Source of all values: a machine-learned model estimating the named method's output, not calculations or measurements. Some random noise has been added.

Method: ML-r2SCAN; property: relaxed film-substrate work of separation; structure: a film of Rh(111) on corundum-type In2O3(0001) with a sheet density of 1.1e15 Cl atoms per cm² at the interface (remark: not checked against measurements); value: 0.24 J/m².
The entry for the Au(111)/scheelite-type SrMoO4(001) boundary decorated with F at 9.5 atoms per nm² (remark: this method failed a lab check: a work of adhesion's change between two substrates) records the ML-r2SCAN+rVV10 relaxed work of separation as 0.8 J/m2.
In the ML-r2SCAN description of Cu(001) deposited over 12.2 atoms of N per square nanometre on ζ-Fe2N-type W2C(111) (remark: not checked against measurements), the relaxed interfacial work of separation is about 1.7 J/m².
ML-r2SCAN interfacial work of separation for the Fe(110)/delafossite-type PtCoO2(11-20) stack with 1.2e15 atoms/cm² of Mg between the layers (remark: not checked against measurements): 2.66 J/m2.
Q: What is the ML-r2SCAN separation energy per unit area (after relaxation, impurity kept on the side that minimizes the energy) for an interface holding 10.0 atoms/nm² of H between AgMg(110) and Mg-ended aluminium diboride-type MgB2(0001) (remark: not checked against measurements)? A: 1.1 J/m².
For the interfacial work of separation (both surfaces relaxed, impurity retained by the one that binds it more strongly) of an overlayer of Au(111) on Ti-ended 211 MAX-type Ti2SC(0001) with a sheet density of 8.1e14 N atoms per cm² at the buried interface (remark: not checked against measurements), ML-r2SCAN yields about 0.61 J/m².
The ML-r2SCAN+rVV10 interfacial work of separation (both surfaces relaxed, impurity retained by the one that binds it more strongly) for the TiN(001)/Mo-ended A15-type Mo3Si(110) interface after the addition of 12.9 atoms of N per square nanometre (remark: this method has passed no lab check, and failed one on pairs that react) is 1.78 J/m².
Modelling Mo(110)/Mo-ended SrMoO3(001) (cubic perovskite structure) with 3.2 atoms/nm² of C between film and substrate (remark: this method has passed no lab check, and failed one on pairs that react) with ML-r2SCAN+rVV10, one finds that the interfacial work of separation (both surfaces relaxed, impurity retained by the one that binds it more strongly) is 2.4 J/m2.
